| compound | symmetry | theory | result |
|---|---|---|---|
| monoclinic C₉H₁₃NO₆F | No. 4 | ML-r2SCAN with spin–orbit coupling | r2SCAN band gap with spin-orbit coupling 4.17 eV |
| tetragonal SrHI | No. 129 | ML-r2SCAN+rVV10 and r2SCAN | total infrared intensity 2844 km/mol |
| orthorhombic In₂MgCu₂S₅ | No. 20 | ML-r2SCAN+rVV10 | energy offset between the first and second valence bands 0.002 eV |
| monoclinic ScPb₂NaF₈ | No. 10 | ML-r2SCAN+U shifted to the HSE06 gap | Abbe number 41.3 |